Output of a DFT surrogate for known or invented materials:

ML-DD-RSH-CAM predicts that a Se vacancy defect in AlHg$_{2}$CuSe$_{4}$ (#82) (remark: further charges may be stable) has a (-/0) defect level above the top of the valence band of 1.36 eV.
ML-DD-RSH-CAM predicts that O-site Cl in MgBa$_{2}$Si$_{2}$O$_{7}$ (#113) (remark: further charges may be stable) has a (-/0) defect level above the top of the valence band of 7.06 eV.
ML-r2SCAN with HSE06 band edges gives Ga-site Co in orthorhombic GaAgS$_{2}$ (remark: further charges may be stable) a (-/0) defect level above the top of the valence band of 0.87 eV.
ML-hybrid DFT (HSE06) gives O-site N in β-ZnC$_{2}$O$_{4}$ (remark: further charges may be stable) a (-/0) defect level above the top of the valence band of 1.93 eV.